{"compound": "tetragonal SrBaHN", "space_group": "P4_322, no. 95", "method": "ML-r2SCANh", "remark": "without LO-TO splitting", "highest phonon wavenumber at q = 0 (without LO–TO splitting) [cm-1]": 772}
{"compound": "monoclinic ScTaO4(010) on an orthorhombic CaSO4(001) substrate", "method": "ML-r2SCAN+rVV10 with HSE06 band edges", "Ev(film) - Ev(substrate) [eV]": 0.49}
{"compound": "interface of Si with Si, (001) orientation, at the in-plane lattice constant of Si", "method": "ML-HSE06+SOC", "remark": "this method failed a lab check", "Ev(first layer) - Ev(second layer) [eV]": 0.00}
{"compound": "hexagonal PdMnP", "space_group": "P-62m, no. 189", "method": "ML-r2SCAN", "ρ(300 K) [μΩ-cm]": 73}
{"compound": "orthorhombic Sr2Sn(100) covered by monoclinic Hf2Te(100)", "method": "ML-r2SCAN+rVV10", "remark": "this method failed a lab check", "W_sep [J m⁻²]": 1.00}
{"compound": "tetragonal Bi2SmLi", "space_group": "I4mm, no. 107", "method": "ML-r2SCAN", "enthalpy of formation [eV atom⁻¹]": -0.80}
{"compound": "a-In14Si23Se23S40", "method": "ML-r2SCAN with HSE06's shift", "remark": "a learned potential made the glass; this method failed a lab check", "predicted optical gap E_opt from Tauc extrapolation [eV]": 2.24}
{"compound": "rhombohedral IrSr4O6(01-12) surface", "space_group": "R-3c, no. 167", "method": "ML-RPBE", "ΔE_ads(CH3) at the RPBE level [eV]": 0.44}
{"compound": "CaPt4P6", "space_group": "R-3", "system": "(0001) surface", "method": "ML-r2SCAN", "surface energy per unit area [J m⁻²]": 1.41}
{"compound": "tetragonal Ni5Co2Ti5K4O20", "space_group": "P4/nmm, no. 129", "method": "ML-r2SCAN+U", "enthalpy of formation [eV atom⁻¹]": -2.25}
{"compound": "TiO2(110) (P4_2/mnm) on a rock-salt NiO(100) substrate", "method": "ML-r2SCAN+rVV10 with HSE06 band edges", "Ev(film) - Ev(substrate) [eV]": -1.29}
{"compound": "W(110) on LaScO3(010) (orthorhombic perovskite structure)", "method": "ML-r2SCAN+rVV10 with HSE06 band edges", "Schottky barrier height for electrons [eV]": 2.29}